Values estimated by a neural network for real and hypothetical materials (not first-principles results)

* crystalline W3YC4 on a-HfO2: ML-r²SCAN (remark: a learned potential made the glass) unrelaxed work of separation 2.24 J/m²
* Cr3Mo on a-ZrO2: ML-r²SCAN (remark: a learned potential made the glass) unrelaxed work of separation 3.18 J/m²
* AuSc on a-Al2O3: ML-r²SCAN (remark: a learned potential made the glass) unrelaxed work of separation 2.82 J/m²
* Fe3Tc on a-SiO2: ML-r²SCAN (remark: a learned potential made the glass) unrelaxed work of separation 1.41 J/m²
* crystalline NiRu on a-HfSiO4: ML-r²SCAN (remark: a learned potential made the glass) unrelaxed work of separation 0.96 J/m²
* Sn on a-ZrO2: ML-r²SCAN (remark: a learned potential made the glass) unrelaxed work of separation 0.48 J/m²
* Be3Si on a-SiO2: ML-r²SCAN (remark: a learned potential made the glass) unrelaxed work of separation 1.52 J/m²
* crystalline Nb3YN4 on a-Al2O3, with 4.5 interfacial O atoms per nm²: ML-r²SCAN (remark: a learned potential made the glass) unrelaxed work of separation 4.03 J/m²
* crystalline TaYN2 on a-ZrO2: ML-r²SCAN (remark: a learned potential made the glass) unrelaxed work of separation 2.51 J/m²
* Nb3Re on a-Al2O3: ML-r²SCAN (remark: a learned potential made the glass) unrelaxed work of separation 2.79 J/m²
* Zr3W on a-Al2O3, with 7 interfacial O atoms per nm²: ML-r²SCAN (remark: a learned potential made the glass) unrelaxed work of separation 2.49 J/m²
* Nb3Fe on a-ZrO2: ML-r²SCAN (remark: a learned potential made the glass) unrelaxed work of separation 3.34 J/m²
* largely disordered Cd3Ca on a-HfO2, with 4.5 interfacial O atoms per nm²: ML-r²SCAN (remark: a learned potential made the glass) unrelaxed work of separation 3.26 J/m²
* Sr3Nb on a-HfSiO4, with 7 interfacial O atoms per nm²: ML-r²SCAN (remark: a learned potential made the glass) unrelaxed work of separation 2.40 J/m²
* Fe3Ga on a-HfSiO4: ML-r²SCAN (remark: a learned potential made the glass) unrelaxed work of separation 0.75 J/m²
* crystalline Zr3Ti on a-HfO2: ML-r²SCAN (remark: a learned potential made the glass) unrelaxed work of separation 4.06 J/m²
* crystalline NbAlC2 on a-HfO2: ML-r²SCAN (remark: a learned potential made the glass) unrelaxed work of separation 2.75 J/m²
* crystalline Ag3Re on a-HfO2: ML-r²SCAN (remark: a learned potential made the glass) unrelaxed work of separation 0.85 J/m²
* Be3W on a-ZrO2: ML-r²SCAN (remark: a learned potential made the glass) unrelaxed work of separation 3.41 J/m²
* Hf3Lu on a-ZrO2: ML-r²SCAN (remark: a learned potential made the glass) unrelaxed work of separation 4.46 J/m²
* Ni3Si on a-HfSiO4: ML-r²SCAN (remark: a learned potential made the glass) unrelaxed work of separation 0.87 J/m²
* crystalline MoTaN2 on a-Al2O3: ML-r²SCAN (remark: a learned potential made the glass) unrelaxed work of separation 1.25 J/m²
* Ir3Y on a-Al2O3: ML-r²SCAN (remark: a learned potential made the glass) unrelaxed work of separation 2.33 J/m²
* Ni3Ca on a-HfSiO4: ML-r²SCAN (remark: a learned potential made the glass) unrelaxed work of separation 1.82 J/m²